These calculated values have been blurred a little, so none is exact.

This section concerns H as an interstitial at the interface of In0.5Al0.5P on In0.5Ga0.5P(001) (1.55×10¹⁴ per cm²), whose E(solute at interface) − E(solute in bulk In0.5Al0.5P) in approximate r²SCAN is -0.17 eV.
Going by approximate r²SCAN, the solute–vacancy pair binding energy (negative = repulsive) for vacancy-assisted diffusion of substitutional ruthenium on niobium sites in bcc columbium (Im-3m) should be about 0.3 eV.
Modelling oxygen in an interstitial position adjacent to oxygen replacing nitrogen in β-trisilicon tetranitride (remark: the host may rearrange around O_N(0)) with approximate HSE, one finds that the Eb for neutral pair from neutral constituents (positive = bound) is 4.05 eV.
Q: What is the approximate LDA (VASP, on a learned potential's structure, mesh ang: 32) segregation energy per defect for the Ru (10-11) grain boundary with Si at interstitial site 2? A: about 1.47 eV.
The Eb for neutral pair from neutral constituents (positive = bound) for strontium replacing zirconium adjacent to calcium replacing zirconium in monoclinic zirconium(IV) oxide (remark: the host may rearrange around Ca_Zr–Sr_Zr(0); the host may rearrange around Ca_Zr(0); the host may rearrange around Sr_Zr(0)), according to approximate HSE, is about 1.54 eV.
Based on approximate r²SCAN, the unrelaxed work of separation for a crystalline Rh3Al electrode on amorphous ZrO2 (remark: a learned potential made the glass) is estimated at about 2.00 J/m².
The approximate r²SCAN result for the 3D migration barrier of He(i) diffusion in zinc-blende ZnS (F-43m, net charge 0) is 0.56 eV.
Based on approximate r²SCAN, the upper limit of the migration energy for three-dimensional diffusion for Al migration by the vacancy mechanism in ZrO2 (P21/c, monoclinic, on Zr's site, paired with a vacancy of Zr, charge -5) (remark: The guest and the vacancy have formal charges of one sign, so they may repel, and be kept together only by the definition) is estimated at 3.10 eV.
